Neural-network predictions for known or invented materials.

| compound | space group | functional | r2SCAN gap without the coupling [eV] |
|---|---|---|---|
| CsSrO2N6 | P21/c, No. 14 | ML-r2SCAN | 1.92 |
| Cd3LaAlO6 | R3m | ML-r2SCAN | 1.42 |
| SrMgCoH4 | P213 | ML-r2SCAN | 1.27 |
| Cs2SrMgCl6 | P21/c, No. 14 | ML-r2SCAN | 6.11 |
| AsPO3 | R-3m | ML-r2SCAN | 4.72 |
| Ac2NPoCl | I-4m2, No. 119 | ML-r2SCAN | 1.57 |
| HSiS | Pca21 | ML-r2SCAN | 3.00 |
| CsKHfO3 | C2/c | ML-r2SCAN | 4.13 |
| cubic antiperovskite Mg3SbN | - | ML-r2SCAN | 1.35 |
| Rb2HfSeS2 | Cmcm | ML-r2SCAN | 2.08 |
| SrCaF4 | Cmc21, No. 36 | ML-r2SCAN | 7.44 |
| H21Pb5C18S4N9O7 | P21/m, No. 11 | ML-r2SCAN | 2.82 |